tetragonal SnZrSc6 [P4/mmm, tetragonal], (0 0 1)-oriented surface
functional: ML-RPBE
ΔE_H (RPBE): -0.86 eV

tetragonal Sc2Te [P4/nmm, tetragonal], (2 0 1)-oriented surface
functional: ML-r2SCAN
E_ad of S using r²SCAN: -3.76 eV

orthorhombic Nd3Li4Ge4 [Immm, orthorhombic], (0 1 0)-oriented surface
functional: ML-RPBE
ΔE_H (RPBE): -0.49 eV

tetragonal Al2Zn2Au [I4/mmm, tetragonal], (1 1 2)-oriented surface
functional: ML-RPBE
CO adsorption energy (RPBE): -0.30 eV